Estimated by a model fitted to DFT

tetragonal TiAl(001) on top of tetragonal Ga₂Te₅(100) | ML-r2SCAN+rVV10 (remark: this method failed a lab check: work of separation) | work of separation 2.7 J m⁻²
Rh(111) on HfSi2(111) (C49 structure) | ML-r2SCAN+rVV10 (remark: this method has passed no lab check, and failed one on pairs that react) | work of separation 4.9 J m⁻²
interface between Rh(001) and GaN(112̄0) | ML-r2SCAN+rVV10 (remark: this method failed its lab check) | work of separation 2.6 J m⁻²
hexagonal Nb₃Se₄(101̄0) on top of rock-salt TmN(100) | ML-r2SCAN+rVV10 (remark: this method failed a lab check: work of separation) | work of separation 1.7 J m⁻²
Pnma Cr3C2(001) on Cmc21 Ca3Ti2O7(100) | ML-r2SCAN+rVV10 (remark: this method failed a lab check: work of separation) | work of separation 1.6 J m⁻²
orthorhombic SrGa₂Te₄(010) on top of trigonal SnSe₂(0001) | ML-r2SCAN+rVV10 | work of separation 0.3 J m⁻²
rock-salt LaBi(100) on top of monoclinic TiS₃(001) | ML-r2SCAN+rVV10 (remark: this method failed a lab check: work of separation) | work of separation 0.8 J m⁻²
cubic Ge(100) on top of tetragonal AlGaAs₂(001) [zincblende (100)] | ML-r2SCAN+rVV10 | work of separation 1.1 J m⁻²
Fm-3m Co2FeSi(110) on C2/m Y2Si2O7(110) | ML-r2SCAN+rVV10 (remark: this method failed a lab check: work of separation) | work of separation 1.2 J m⁻²
fcc Al(110) on top of cubic KZnF₃(110) | ML-r2SCAN+rVV10 (remark: this method failed a lab check: work of separation) | work of separation 1.2 J m⁻²
monoclinic Zn₃Mo₂O₉(001) on top of orthorhombic Ag₂BaSnSe₄(001) | ML-r2SCAN+rVV10 | work of separation 1.1 J m⁻²
Cmcm SnSe(010) on Fm-3m MgO(100) | ML-r2SCAN+rVV10 | work of separation 0.5 J m⁻²